Properties predicted by machine learning for real and hypothetical materials (not simulated directly):

48.2TiO₂–17.6La₂O₃–34.1SiO₂ glass (mol%)
functional: ML-r²SCAN
remark: a learned potential made the glass
estimated band gap including tail states: 3.33 eV